{"compound": "Pt(111) (Fm-3m) grown on TaIr3(100) (Pm-3m), coincidence cell 3", "method": "ML-r2SCAN+rVV10", "remark": "this method failed a lab check", "interface separation energy [J/m2]": 5.75}
{"compound": "Ru8Si", "space_group": "I4/mmm", "method": "ML-r2SCAN", "estimated bandgap [eV]": 0.00}
{"compound": "(101) ScCoGe surface", "space_group": "Pnma", "method": "ML-RPBE", "E_ads(H) from RPBE [eV]": -0.91}
{"compound": "CuAlO2(01-12) (R-3m) grown on SrB2O4(110) (I4_1/a)", "method": "ML-r2SCAN+rVV10", "remark": "this method failed a lab check", "interface separation energy [J/m2]": 0.81}
{"compound": "GaAs0.3125Sb0.6875/Zn0.1875Cd0.6875Mg0.125S0.8125Se0.1875 on InP(001)", "method": "ML-HSE06 + SOC", "remark": "this method failed a lab check", "valence-band edge of GaAs0.3125Sb0.6875 above that of Zn0.1875Cd0.6875Mg0.125S0.8125Se0.1875 [eV]": 1.89}
{"compound": "MgCN2", "space_group": "I-4m2", "method": "ML-r2SCAN", "electronic part of the relative permittivity at the r²SCAN level": 3.03}
{"compound": "Ge10As15Se75 glass (at.%)", "method": "ML-r2SCAN with HSE06's shift", "remark": "a learned potential made the glass; this method failed a lab check", "estimated E_Tauc [eV]": 1.65}
{"compound": "Ru(0001) (P6_3/mmc) grown on BaZrO3(100) (Pm-3m), coincidence cell 2", "method": "ML-r2SCAN+rVV10", "remark": "this method failed a lab check", "interface separation energy [J/m2]": 1.61}
{"compound": "Zr9C4O2", "space_group": "P-3c1", "method": "ML-HSE06", "estimated bandgap [eV]": 0.00}
{"compound": "Sn3SrNi4", "space_group": "Im-3m", "method": "ML-r2SCAN", "Drude plasma frequency [eV]": 4.85}
{"compound": "(110) C16H14N2O4Pb surface", "space_group": "C2/c", "system": "from the bulk band edges", "method": "ML-HSE06", "ionization energy [eV]": 6.03}
{"compound": "bcc V", "system": "Si in dilute solid solution", "method": "ML-r2SCAN", "dissolution energy from the elemental solute [eV]": -1.56}